Estimates, from a fitted model

For each compound: ML-estimated lattice thermal conductivity [W/(m K)]; ML-estimated formation enthalpy [eV/atom]
SnNiTa is 4.7, -0.22
Al3Ru is 4.5, -0.53
K0.05La0.89Fe3.95Sb12.02 is 1.5, -0.22
RuLuSb is 4.6, -0.75
SnP7Au3 is 3.7, -0.13
InCa3P3 is 2.3, -1.10
AgZn2Al5CaO11 is 5.3, -2.89
Ba0.828Yb0.092Fe4Sb12.04 is 1.7, -0.20
Ti2La2Se5O11 is 1.9, -2.16
Pd2TaLi3Se6 is 1.8, -0.88
Ho5Ta2Sn2Sb2P4 is 3.1, -1.06
Ni1.01Te0.86Se0.14 is 2.0, -0.27
Cu0.3Rb0.7AlTe2 (I-42d) is 0.9, -0.83
HoPt4Hg is 2.5, -0.70
Bi2Zn2Eu is 1.9, -0.47
Cu0.1Ag0.9InTe2 is 1.2, -0.30
Bi2Mg2Sr is 4.0, -0.68
Bi2CdCa is 1.0, -0.51
Ge0.05Zn0.95Se0.95S0.05 is 8, -0.83
Br0.81Co0.95F0.05Sb is 2.6, -0.42
orthorhombic VCeAs3 (Pbcm) is 3.9, -0.91
TaCoCu5Pd3Pb is 1.9, -0.14
Sr0.25Co0.75Au is 2.7, -0.13
GdNa3Sb2 is 1.4, -0.75